Please note that all values here are machine-learned estimates of the indicated method's results, not actual calculations or measurements. Some random noise has been added.

Surrogate HSE06 | a nearest-neighbor In(Si)–La(Si) pair in zinc blende SiGe (F-43m, No. 216, an ordered alloy) | pairing energy for neutral pair from neutral constituents (positive means attraction) | 0.4 eV
Surrogate HSE06 puts the E_bind (energy cost of separating the pair) for neutral pair from neutral constituents for an In_Hf-Si_Hf pair in monoclinic HfO₂ (P2₁/c) at 0.95 eV.
Question: For the Cr_i defect attached to a vacant site bordered by three Ga in substitutional positions in diamond-cubic Ge (Fd-3m) (remark: all defects neutral), what is the interstitial trapping energy in surrogate HSE06? Answer: 2.50 eV.
Evaluating the incremental binding energy (separate cluster and interstitial minus the combined complex, all neutral) for interstitial sulfur attached to a vacancy decorated with four P on adjacent substitutional sites in Si-I with surrogate HSE06 gives 1.7 eV.
When the iridium (001)/alumina (0001) (corundum type) junction incorporating carbon at an areal density of 11.9 nm^-2 (remark: not checked against measurements) is treated with surrogate r²SCAN, the work of adhesion (energy per area to part the interface into relaxed surfaces, leaving the impurity where the energy is lower) is about 0.53 J/m².
The pair binding energy (neutral pair from neutral constituents, > 0 is attractive) that surrogate HSE06 assigns to the In–vacancy complex (In_Ge–V_Ge) in rutile germanium(IV) oxide (P42/mnm) is 1.3 eV.
Here the relaxed adhesion energy (work per area to split the interface, minimized over which surface keeps the impurity) for iridium (111) bonded to orthorhombic perovskite-structured calcium stannate (001) with 10.1 atoms/nm² of hydrogen in between (remark: this method failed a lab check: a work of adhesion's change between two substrates) is given by surrogate r2SCAN+rVV10 as 0.99 J/m².
